| Compound | Symmetry | Functional | Vibrational Helmholtz free energy at 50 K [meV atom⁻¹] |
|---|---|---|---|
| Pr$_{2}$Ti$_{3}$BeO$_{10}$ | Pmn2$_{1}$ | ML-r2SCAN | 72.3 |
| KCeON | R3m | ML-r2SCAN | 44.6 |
| RuSb3 | Im-3 | ML-r2SCAN | 26.2 |
| FeInRuO$_{6}$ | P$\bar{3}$1c | ML-r2SCAN+U | 65.7 |
| silver indium selenide | I$\bar{4}$2d | ML-r2SCAN+rVV10 | 20.5 |
| Sc$_{2}$CrSeO$_{8}$ | I4/m | ML-r2SCAN | 76.1 |
| Cu$_{6}$RuO$_{4}$F$_{7}$ | I4/mmm | ML-r2SCAN | 55.0 |
| Nb$_{2}$Te$_{3}$ | C2/m | ML-r2SCAN+rVV10 | 24.9 |
| niobium pentoxide | C2/c | ML-r2SCAN | 71.8 |
| CaAlFrF$_{6}$ | P312 | ML-r2SCAN+U | 51.1 |
| rubidium tetrachloroplatinate | P4/mmm | ML-r2SCAN+rVV10 | 24.8 |